- (221) CsNO<sub>3</sub> surface [Pnma]: ML-r2SCAN+rVV10 valence band maximum below the vacuum level 5.73 eV
- Zn3SeS2 [P-3m1], (01-12) surface: ML-r2SCAN valence band maximum below the vacuum level 5.53 eV
- (010) Li<sub>2</sub>ZnZrO<sub>4</sub> surface [Pc]: ML-r2SCAN+rVV10 valence band maximum below the vacuum level 5.98 eV
- (110) Ag<sub>2</sub>GeS<sub>3</sub> surface [Cmc2<sub>1</sub>]: ML-r2SCAN+rVV10 valence band maximum below the vacuum level 6.01 eV
- (110) Rb<sub>4</sub>TlYWO<sub>4</sub>F<sub>8</sub> surface [Pmm2]: ML-r2SCAN+rVV10 valence band maximum below the vacuum level 5.58 eV
- (100) Y<sub>2</sub>(GeN<sub>2</sub>)<sub>3</sub> surface [C2/m]: ML-r2SCAN valence band maximum below the vacuum level 4.60 eV
- (100) LiTmAs<sub>2</sub>S<sub>6</sub> surface [P2<sub>1</sub>/c]: ML-r2SCAN (remark: 4f levels left out) valence band maximum below the vacuum level 6.40 eV
- (114) CdNi<sub>9</sub>Hg<sub>2</sub>O<sub>12</sub> surface [P-1]: ML-r2SCAN valence band maximum below the vacuum level 4.72 eV
- (11-20) BaGeF<sub>6</sub> surface [R-3m]: ML-r2SCAN+rVV10 valence band maximum below the vacuum level 9.45 eV
- (170) CsLiPuSe<sub>3</sub> surface [Cmcm]: ML-r2SCAN+rVV10 valence band maximum below the vacuum level 4.47 eV
- NaCeTe4 [P4/nbm], (110) surface: ML-r2SCAN+rVV10 valence band maximum below the vacuum level 4.42 eV
- (10-11) KAg<sub>2</sub>SbS<sub>4</sub> surface [P3<sub>2</sub>21]: ML-r2SCAN+rVV10 valence band maximum below the vacuum level 4.79 eV
- (100) AgTbO<sub>2</sub> surface [I4<sub>1</sub>/amd]: ML-r2SCAN (remark: 4f levels left out) valence band maximum below the vacuum level 4.53 eV
- (10-1) C<sub>18</sub>H<sub>15</sub>NO<sub>2</sub> surface [P-1]: ML-r2SCAN valence band maximum below the vacuum level 5.16 eV
- SiN [P63/mmc], (0001) surface: ML-r2SCAN valence band maximum below the vacuum level 5.98 eV
- (011) YScS<sub>3</sub> surface [Cmcm]: ML-r2SCAN+rVV10 valence band maximum below the vacuum level 6.42 eV